According to ML-HSE06, Rb2Li4TiWO8 (space group I4/mmm) has an electronic permittivity of 3.15.
According to ML-r²SCAN, CsCdP (space group Cmcm) has an electronic permittivity by r2SCAN of 6.12.
According to ML-r2SCAN+U and HSE06, Ba2Ce2TcSn2O11 (space group P21/c) has an electronic permittivity of 5.01.
At the ML-r²SCAN level, ordered CdGeSb0.5P1.5 (space group #5) shows an electronic permittivity by r2SCAN of 12.9.
At the ML-HSE06, on the structure from r2SCAN level, TiTaVO6 (space group #4) shows an electronic permittivity of 5.51.
At the ML-r2SCAN and r2SCAN+rVV10 level, C2H8B2F6LiNO (space group #63) shows an electronic permittivity of 1.98.
At the ML-r²SCAN level, Ho2OTe2 (space group #14) shows an electronic permittivity of 7.99.
At the ML-r²SCAN level, MnAsO4 (space group #14) shows an electronic permittivity of 4.26.
According to ML-HSE06, BeAl2Ge2As4 (space group #14) has an electronic permittivity of 10.3.
According to ML-r2SCAN and r2SCAN+rVV10, K3Mg2PaS6 (space group C2/m) has an electronic permittivity of 4.45.
According to ML-HSE06, ZnMoF6 (space group #12) has an electronic permittivity of 2.37.
According to ML-HSE06, K3Tm(PO4)2 (space group #11) has an electronic permittivity of 2.61.
At the ML-HSE06 level, CaSiHgMoSe8 (space group #72) shows an electronic permittivity of 7.43.
According to ML-r²SCAN, In2ErAs3 (space group #9) has an electronic permittivity by r2SCAN of 12.2.
According to ML-r²SCAN, Cs2Ca2TeO6 (space group #148) has an electronic permittivity of 3.16.
At the ML-HSE06 level, LiYCl4 (space group #88) shows an electronic permittivity of 3.12.